Predictions of a model fitted to DFT for possibly hypothetical materials (not first-principles results)

Calculations on Al₈CdHg₃O₁₆ (P1̄) with ML-r2SCAN+U, with HSE06's ε∞ yield an εs of 11.

Calculations on SrLiVO₄ (P2₁/c) with ML-r2SCAN yield an εs of 9.

Calculations on buetschliite-type K₂Mn(SeO₃)₂ with ML-r2SCAN+U, with HSE06's ε∞ yield an εs of 9.

Calculations on K2Au3S2I (P-42m) with ML-r2SCAN yield an εs of 9.

With ML-r2SCAN+U and HSE06, we obtain for BaMoSbO₆ (P2) an εs of 15.

With ML-r2SCAN and r2SCAN+rVV10, we obtain for Ba₂Cu₂ThS₅ (C2/m) an εs of 14.

Calculations on GaTaO3 (P-1) with ML-r2SCAN+U and HSE06 yield an εs of 26.

Calculations on Ge₂TeS (P1̄) with ML-HSEsol yield an εs of 28.

With ML-r2SCAN and r2SCAN+rVV10, we obtain for Cs₇Cd₂Cu₂SbTe₆ (P6₃/m) an εs of 9.

With ML-r2SCAN+U and HSE06, we obtain for Mg₂NiAsO₆ (C2/c) an εs of 10.

With ML-r2SCAN and r2SCAN+rVV10, we obtain for Mn₂Sn₂AsP₃ (C2) an εs of 14.

With ML-r2SCAN and r2SCAN+rVV10, we obtain for LaCuTe₂ (R3̄m) an εs of 13.